These calculated values have been blurred a little, so none is exact.

Estimated transition level above valence band (+2/0) for Be on In's site next to O on P's site in zinc-blende InP (F-43m) (approximate HSE06): about 0.0 eV.
When F on O's site next to La on Hf's site in HfSiO4 (I41/amd) is treated with approximate HSE06, the binding energy (positive if they attract) (between neutral defects) is about 6.2 eV.
System: the single-layer ZrS2/Mg(0001) interface; functional: approximate r2SCAN+rVV10; unrelaxed work of separation: about 0.8 J/m².
Approximate r²SCAN predicts the migration barrier (along [1 -1 -1]) for S migration by the interstitial mechanism in LiTaO3 (R3c, rhombohedral, charge -2) (remark: In r2SCAN a form with the displaced host atom further from the guest, or the host further rearranged, lies up to 0.3 eV below the lowest compact form; The lowest form's or the saddle's largest moves, in the smaller cell and then in HSE06, add up to over 0.8 Å, so HSE06's value is less sure) to be about 0.49 eV.
Checked the approximate HSE06 segregation energy (from the interior of Al0.25Ga0.75N) for Si in place of Al or Ga at the interface of Al0.25Ga0.75N on GaN(0001) (2.85×10¹⁴ per cm²) and got -0.1 eV.
Note that the approximate r2SCAN+rVV10 with HSE06 band edges electron barrier from the lower sheet into the upper for a bilayer with PtTe2 on top of MoSTe is about -0.92 eV.
Using approximate r²SCAN, we find that the binding energy (positive if they attract) (Ga_As(0) + In_Ga(0) → Ga_As–In_Ga(0)) for Ga on As's site next to In on Ga's site in zinc-blende GaAs (F-43m) is 0.0 eV.
According to approximate r2SCAN+rVV10 with HSE06 band edges, the valence offset (film less substrate) for Ba2ZrO4(001) on a Cu2CdGeTe4(001) substrate equals -1.4 eV.
Method: approximate r²SCAN; property: transition level above valence band (+1/-1); structure: N on O's site next to a vacancy of Mg in MgO (Fm-3m) (remark: N_O–v_Mg can rearrange into a lower defect); value: 0.75 eV.
Density functional theory with approximate HSE06 puts the metastable transition level above valence band (+6/+5) for a carbon substitutional on oxygen (C_O) in α-Al2O3 (R-3c) (remark: C_O(+6) may not be converged) at 1.92 eV.
The approximate HSE06 data give the binding energy (positive if they attract) (between neutral defects) for interstitial hydrogen neighboring a lithium substitutional on gallium (H_i–Li_Ga) in beta-Ga2O3 (C2/m) as 3.66 eV.
